Predictions of a model fitted to DFT for materials that may not exist (not first-principles results).

Ti4K2O9 in C2/m
functional: ML-r²SCAN
remark: without LO-TO splitting
top optical phonon: 941 cm-1

Co2Ca9Sb2As2O6 in P21
functional: ML-r²SCAN
remark: without LO-TO splitting
top optical phonon: 531 cm-1

BiCd2AlSe4 in I-42m
functional: ML-r2SCAN+rVV10
remark: without LO-TO splitting
top optical phonon: 361 cm-1

Pb2BaO4 in P21/m
functional: ML-r2SCAN+U
remark: without LO-TO splitting
top optical phonon: 525 cm-1

Mg2ScSbO6 in R3
functional: ML-r²SCAN
remark: without LO-TO splitting
top optical phonon: 713 cm-1

Co2CrBO6 in Pmc21
functional: ML-r2SCAN+U
remark: without LO-TO splitting
top optical phonon: 1017 cm-1

AlYMgTe3S in P1
functional: ML-r2SCAN+rVV10
remark: without LO-TO splitting
top optical phonon: 420 cm-1

ordered Ca0.5Sr1.5Ge in Pmc21
functional: ML-r²SCAN
remark: without LO-TO splitting
top optical phonon: 187 cm-1

AgBa3Rb2S4I5 in R-3
functional: ML-r2SCAN+rVV10
remark: without LO-TO splitting
top optical phonon: 408 cm-1

Hf3O5 in P-1
functional: ML-r2SCAN+U
remark: without LO-TO splitting
top optical phonon: 703 cm-1

Be4CuO5 in Ama2
functional: ML-r2SCAN+U
remark: without LO-TO splitting
top optical phonon: 916 cm-1

FrAgZrSeS2 in P21/m
functional: ML-r²SCAN
remark: without LO-TO splitting
top optical phonon: 311 cm-1

Hf5Mg2O12 in P-1
functional: ML-r2SCANh
remark: without LO-TO splitting
top optical phonon: 783 cm-1

CaB12H12 in C2/c
functional: ML-r²SCAN
remark: without LO-TO splitting
top optical phonon: 2682 cm-1

InGa2P3O12 in C2
functional: ML-r2SCAN+U
remark: without LO-TO splitting
top optical phonon: 1217 cm-1

C3H3LiZnO6 in P213
functional: ML-r2SCAN+U+rVV10
remark: without LO-TO splitting
top optical phonon: 2977 cm-1

BeSr4K2P4O16 in C2/c
functional: ML-r²SCAN
remark: without LO-TO splitting
top optical phonon: 1163 cm-1

Bi4Co6Rb3K21O24 in C2/m
functional: ML-r2SCAN+U
remark: without LO-TO splitting
top optical phonon: 687 cm-1

SrAuSe2O6 in C2/c
functional: ML-r2SCANh
remark: without LO-TO splitting
top optical phonon: 859 cm-1

ZrMg3Sr6Ge8Te19 in C2/m
functional: ML-r2SCAN+rVV10
remark: without LO-TO splitting
top optical phonon: 224 cm-1

CoFeN3F14 in P1
functional: ML-r2SCAN+U
remark: without LO-TO splitting
top optical phonon: 1763 cm-1

SnCrAgSe3 in Cmcm
functional: ML-r²SCAN
remark: without LO-TO splitting
top optical phonon: 255 cm-1

Ga6Ra4O12S in I-43m
functional: ML-r²SCAN
remark: without LO-TO splitting
top optical phonon: 817 cm-1

Te3Zr4TiO16 in I-4m2
functional: ML-r²SCAN
remark: without LO-TO splitting
top optical phonon: 823 cm-1